Surrogate-model predictions for possibly hypothetical materials (not simulated directly)

ML-r2SCAN meta-GGA predicts that amorphous Fe–Co–B (48 at.% Fe, 32 at.% Co and 20 at.% B) (remark: a learned potential made the glass) has an avg. bond length of 2.45 Å.